Estimates from a network trained on simulations for known or invented materials (not calculations)

Calculations on Sn migration by the interstitial mechanism in SnTa4O11 (space group P6322) (charge: 2, path: the easiest) with ML-HSE06 on a learned potential's paths yield a diffusion barrier of 1.08 eV.